Surrogate-model predictions

alpha-quartz SiO2 (P3221), Nb_Si-Cu_i complex
functional: estimated HSE06
pair binding energy (Nb_Si(-1) + Cu_i(+1) → Nb_Si–Cu_i(0)): 2.3 eV

m-ZrO2, Ca_Zr-Mg_Zr pair
functional: ML-predicted HSE06
binding energy (positive if they attract) (Ca_Zr(-2) + Mg_Zr(-2) → Ca_Zr–Mg_Zr(-4)): -0.58 eV

diamond (C), Al_C-Zn_C complex
functional: ML-estimated HSE06
neutral-state association energy: 3.99 eV

zinc-blende GaAs, Li_Ga-Mg_Ga pair
functional: ML-predicted HSE06
binding energy at E_F = mid-gap: -0.53 eV

wurtzite ZnO, hafnium replacing a zinc atom next to a silicon atom occupying a zinc site
functional: ML-estimated HSE06
binding energy (attraction positive) for Hf_Zn(+2) + Si_Zn(+2) + e⁻ → Hf_Zn–Si_Zn(+3): -1.28 eV

beta-Ga2O3 (C2/m), Mn_i defect and interstitial Li on neighbouring sites
functional: estimated HSE06
binding energy of the complex formed via Li_i(+1) + Mn_i(+1) → Li_i–Mn_i(+2): -0.17 eV

monoclinic HfO2 (P21/c), copper interstitial next to a manganese interstitial
functional: ML-estimated HSE06
binding energy (positive if they attract) (Fermi level at the conduction band's bottom): 0.46 eV

α-Al2O3, substitutional Te on the O site with the Sn_Al substitutional defect as its nearest neighbour
functional: ML-estimated HSE06
binding energy with pair and constituents neutral: 0.62 eV

zinc-blende BAs, Ca_B-Ni_i pair
functional: estimated HSE06
energy lowering upon pairing, Ca_B(+1) + Ni_i(0) → Ca_B–Ni_i(+1): 0.59 eV

Si-I, interstitial Co atom as a nearest neighbour of P at a site normally held by Si
functional: ML-HSE06
binding energy associated with P_Si(+1) + Co_i(0) + e⁻ → P_Si–Co_i(0): 0.24 eV

bixbyite In2O3 (Ia-3), 1NN complex of the Mo_In substitutional defect with one H atom in an interstitial position
functional: ML-predicted HSE06
energy gain upon Mo_In(+3) + H_i(+1) → Mo_In–H_i(+4): -0.93 eV

wurtzite GaN, one Mn atom in place of a host Ga atom as a nearest neighbour of substitutional Ge on the Ga site
functional: ML-predicted HSE06
binding energy associated with Ge_Ga(+1) + Mn_Ga(0) → Ge_Ga–Mn_Ga(+1): 0.09 eV

zircon-type HfSiO4, substitutional Zn on the Hf site directly beside a single Br atom replacing O
functional: ML-HSE06
pair binding energy (Br_O(+1) + Zn_Hf(-2) → Br_O–Zn_Hf(-1)): 1.84 eV

quartz-type GeO2, K on Ge's site next to interstitial N
functional: surrogate HSE06
binding energy of the complex formed via K_Ge(-3) + N_i(0) → K_Ge–N_i(-3): 0.86 eV

hexagonal BN, Ta on B's site next to Zn on B's site
functional: ML-HSE06
stabilization energy of the pair in Ta_B(+2) + Zn_B(0) → Ta_B–Zn_B(+2): 0.87 eV

4H-SiC, one Al atom in place of a host C atom with the Cl_C substitutional defect as its nearest neighbour
functional: surrogate HSE06
binding energy of the pair in charge state -1: 0.47 eV